Surrogate-model predictions

We ran ML-predicted r2SCAN+rVV10 on a Ti$_{2}$N(110)/Hf$_{5}$Te$_{4}$(110) stack and found that its work of separation is 2.2 J/m². When a Fe(100)/Ta$_{3}$B$_{2}$(111) stack is calculated with ML-predicted r2SCAN+rVV10, the work of separation is 4.4 J/m². We ran ML-predicted r2SCAN+rVV10 on the interface between CoAl(110) and MoO$_{2}$($\bar{1}$01) (tugarinovite type) (remark: this method has passed no lab check, and failed one on pairs that react) and found that its work of separation is 2.1 J/m². We ran ML-predicted r2SCAN+rVV10 on a SmRh(110)/AlF$_{3}$(01$\bar{1}$2) stack (remark: this method failed a lab check: work of separation) and found that its work of separation is 1.1 J/m². We ran ML-predicted r2SCAN+rVV10 on the interface between Pb(001) and TiSi$_{2}$(010) (C54 structure) (remark: this method has passed no lab check, and failed one on pairs that react) and found that its work of separation is 1.2 J/m². When an Y$_{5}$Si$_{3}$(0001)/cubic CdSe(111)A stack is calculated with ML-predicted r2SCAN+rVV10 (remark: this method failed a lab check: work of separation), the work of separation is 2.2 J/m². When Fm-3m ThSe(100) on Cmcm Sr3Sn2O7(100) is calculated with ML-predicted r2SCAN+rVV10 (remark: this method failed a lab check: work of separation), the work of separation is 1.5 J/m². When P63/mmc MoTe2(0001) on R-3m RbLuSe2(11-20) is calculated with ML-predicted r2SCAN+rVV10, the work of separation is 0.3 J/m². When an AlSb(111)A/SrCl$_{2}$(111) stack is calculated with ML-predicted r2SCAN+rVV10, the work of separation is 0.2 J/m². When a Pb(100)/SrSe(100) stack is calculated with ML-predicted r2SCAN+rVV10 (remark: this method failed a lab check: work of separation), the work of separation is 0.4 J/m². When Fm-3m Pt(111) on Pm-3m BaMoO3(100) is calculated with ML-predicted r2SCAN+rVV10, the work of separation is 2.1 J/m². When P6/mmm ZrB2(10-11) on P-3m1 Ta2C(0001) is calculated with ML-predicted r2SCAN+rVV10, the work of separation is 4.7 J/m². When an OsP$_{2}$(001)/Zr$_{3}$GeO$_{8}$(101) stack is calculated with ML-predicted r2SCAN+rVV10, the work of separation is 2 J/m². When P63/mmc Sm(0001) on Pmn21 WTe2(001) is calculated with ML-predicted r2SCAN+rVV10, the work of separation is 1.7 J/m². When a Mo$_{3}$Ge(100)/Sm$_{2}$O$_{2}$S(0001) stack is calculated with ML-predicted r2SCAN+rVV10 (remark: this method failed a lab check: work of separation), the work of separation is 1.8 J/m². We ran ML-predicted r2SCAN+rVV10 on a PtGe$_{2}$(010)/PtTe(0001) stack and found that its work of separation is 0.8 J/m². We ran ML-predicted r2SCAN+rVV10 on a SrMg$_{2}$N$_{2}$(10$\bar{1}$1)/tetragonal ZrO$_{2}$(001) stack and found that its work of separation is 1.1 J/m². When the interface between Os(0001) and W-ended W$_{2}$B(001) (CuAl2 type) is calculated with ML-predicted r2SCAN+rVV10 (remark: this method has passed no lab check, and failed one on pairs that react), the work of separation is 6.3 J/m². We ran ML-predicted r2SCAN+rVV10 on a TaIr$_{3}$(100)/Bi$_{4}$Se$_{3}$(0001) stack and found that its work of separation is 2.5 J/m². We ran ML-predicted r2SCAN+rVV10 on Fm-3m LiI(110) on P4/nmm BaHBr(001) and found that its work of separation is 0.2 J/m². We ran ML-predicted r2SCAN+rVV10 on a TiB(001)/KF(100) stack (remark: this method failed a lab check: work of separation) and found that its work of separation is 0.8 J/m². We ran ML-predicted r2SCAN+rVV10 on a TaB$_{2}$(0001)/Hf$_{5}$Al$_{3}$N(10$\bar{1}$1) stack and found that its work of separation is 4 J/m². We ran ML-predicted r2SCAN+rVV10 on a TiB$_{2}$(10$\bar{1}$2)/TaB(001) stack and found that its work of separation is 4.3 J/m². When the interface between Co(0001) and RuB$_{2}$(210) (ruthenium diboride type) is calculated with ML-predicted r2SCAN+rVV10 (remark: this method has passed no lab check, and failed one on pairs that react), the work of separation is 3.9 J/m². We ran ML-predicted r2SCAN+rVV10 on Pm-3m TiRu(111) on Fm-3m RbI(100) (remark: this method failed a lab check: work of separation) and found that its work of separation is 0.8 J/m². When Pnnm Zr2Se(100) on Pnma MoO3(100) is calculated with ML-predicted r2SCAN+rVV10 (remark: this method failed a lab check: work of separation), the work of separation is 1.7 J/m². When P6/mmm YSi2(11-20) on Pnma NiGe(001) is calculated with ML-predicted r2SCAN+rVV10, the work of separation is 1.8 J/m². We ran ML-predicted r2SCAN+rVV10 on P63/mmc Ti2AlN(0001) on Im-3m W(110) and found that its work of separation is 6 J/m². We ran ML-predicted r2SCAN+rVV10 on a NbB(010)/Gd$_{2}$BiO$_{2}$(001) stack and found that its work of separation is 3.1 J/m². When the interface between Zn(0001) and LiTaO$_{3}$(11$\bar{2}$0) (lithium niobate type) is calculated with ML-predicted r2SCAN+rVV10 (remark: this method failed a lab check: a work of adhesion's change between two substrates), the work of separation is 0.6 J/m². We ran ML-predicted r2SCAN+rVV10 on a MgV$_{2}$O$_{6}$(001)/BiNbO$_{4}$(110) stack and found that its work of separation is 1.3 J/m². When I41/amd Sn(101) on F-43m TaRuSb(110) is calculated with ML-predicted r2SCAN+rVV10 (remark: this method failed a lab check: work of separation), the work of separation is 2.2 J/m².